compound, space group, method, remark, result
Li8Zn4SiSn3, "Amm2, orthorhombic", ML-r2SCAN, without LO-TO splitting, highest zone-center phonon 414 cm-1
calcium molybdenum oxide (CaMoO4), "I41/a, tetragonal", ML-r2SCAN, -, static dielectric constant 10.8
Pbca HfO2 (010) deposited on I-42m Cu2WS4 (001), -, ML-r2SCAN+rVV10 with HSE06 band edges, -, valence offset (film less substrate) -1.69 eV
Ba0.5Ca0.5HfO3/PbTi0.5Ge0.5O3 heterojunction grown on Ba0.5Pb0.5TiO3(001), -, an ML model of a dielectric-dependent hybrid + SOC, this method failed a lab check, electron barrier from the first layer into the second -1.45 eV
titanium tin oxide (TiSn3O8), "P2/m, monoclinic", "ML-r2SCAN, quasi-harmonic to first order", -, mean linear thermal expansion at 300 K by r2SCAN 4.3 10⁻⁶/K
Ti3Pt5/AlGaN2 (10-10) Schottky junction, -, ML-r2SCAN with HSE06 band edges, this method failed a lab check, electron barrier 1.62 eV
a-Zn21In15Si6.9O57.2, -, ML-r2SCAN+rVV10, a learned potential made the glass, formation energy -1.92 eV/atom
In0.4375Ga0.5625As/In0.875Ga0.125As on InSb(001), -, ML-HSE06 + SOC, this method failed a lab check, hole barrier from the first layer into the second 0.14 eV